Surrogate-model predictions

{"formula": "tetragonal LaOBr(001) on a tetragonal CuGaTe2(110) substrate", "xc": "ML-estimated r2SCAN+rVV10", "work per unit area to separate the interface into two free surfaces [J/m²]": 0.21}
{"formula": "α-W(110) on an antiperovskite K3OI(100) substrate", "xc": "ML-estimated r2SCAN+rVV10", "remark": "this method failed a lab check: work of separation", "work per unit area to separate the interface into two free surfaces [J/m²]": 1.59}